Surrogate-model predictions

| formula | method | remark | work of separation per unit area [J/m^2] |
|---|---|---|---|
| TmNiSb(110) covered by Ta2C(01-11) | ML-estimated r2SCAN+rVV10 | this method failed a lab check: work of separation | 2.69 |